Estimates from a network trained on simulations for known or invented materials (not calculations)

We ran ML-r2SCAN+rVV10 on RbAgPo (#194) and found that its bulk modulus is 25.3 GPa.
We ran ML-r2SCAN on MgC2WO7 (P-1) and found that its bulk modulus is 96 GPa.
When the GeW2O8(11-3) surface (#15) is calculated with ML-r2SCAN, the ionization energy is 8.82 eV.
When the (001) surface of Cs2WO3(TeO3) (Pnma) is calculated with ML-r2SCAN, the ionization energy is 5.52 eV.
We ran ML-r2SCAN+rVV10 on P63/mmc Ta3AlC2(0001) on Fm-3m Cu(110), fit 4 (remark: this method failed a lab check) and found that its work of separation is 4.13 J/m².
When a S-on-Ag antisite defect (SAg) in AgNdS2 (#166) is calculated with ML-r2SCAN+rVV10 with HSE06 band edges (remark: further charges may be stable; 4f levels left out), the transition level above valence band (0/-1) is 0.58 eV.
We ran ML-r2SCAN+rVV10 on Ba2ZnSbS5 (#36) and found that its bulk modulus is 45.3 GPa.
When Cs2BaCdI6 (#87) is calculated with ML-r2SCAN+rVV10, the bulk modulus is 16.4 GPa.
We ran ML-r2SCAN on Hf3ZrSc3Cd4B12 (#166) and found that its bulk modulus is 147 GPa.
When TbSbTl (P-1) is calculated with ML-r2SCAN, the shear modulus is 23.8 GPa.
We ran ML-r2SCAN with hybrid band edges on the amorphous Nb0.8Dy0.2O2.3–InGaAs2 interface (remark: a learned potential made the glass; this method failed a lab check; 4f levels left out) and found that its electron barrier is 1.65 eV.
When the (111) surface of Ba2SrH6 (Fm-3m) is calculated with ML-r2SCAN, the ionization energy is 4.15 eV.
When the neutral O vacancy (VO) in LiGdO2 (#14) (O-rich) is calculated with ML-r2SCAN, the formation energy is 6.79 eV.
We ran ML-r2SCAN+rVV10 on Li13V3C15SN4O9 (#2) and found that its predicted band gap is 0.26 eV.
We ran ML-r2SCAN+rVV10 with HSE06 band edges on hexagonal NbSe2(0001) on rhombohedral GaF3(01-12) (remark: this method failed a lab check) and found that its electron barrier is 0.68 eV.
When non-crystalline In0.69Sn0.16Al0.15O1.58 is calculated with ML-r2SCAN+rVV10 (remark: a learned potential made the glass), the density is 6.40 g/cm³.
When V6O11F (#6) is calculated with ML-r2SCAN+U, the shear modulus is 103 GPa.
When the (001) surface of Fe5Ni2 (C2/m) is calculated with ML-r2SCAN, the work function is 4.18 eV.
When P42/mnm RuO2(100) on P21/m Zn3Mo2O9(001) is calculated with ML-r2SCAN+rVV10 (remark: this method failed a lab check), the work of separation is 0.92 J/m².
We ran ML-r2SCAN on Y3Ta2Ga4Pt6 (#166) and found that its shear modulus is 58 GPa.
When the (-211) surface of CsHgAsO4 (P-1) is calculated with ML-r2SCAN, the surface energy is 0.23 J/m2.
We ran ML-r2SCAN on Ni3Ta on amorphous HfO2 with 4.5 O/nm² between them (remark: a learned potential made the glass; this method failed a lab check) and found that its effective work function is 4.49 eV.
When Ge(111) with a Ca5Au3 overlayer is calculated with ML-r2SCAN, the interface energy is -0.14 J/m².
When the ordered Rb2Tc3Se5.25S0.75(11-1) surface (#15) is calculated with ML-r2SCAN, the surface energy is 0.24 J/m2.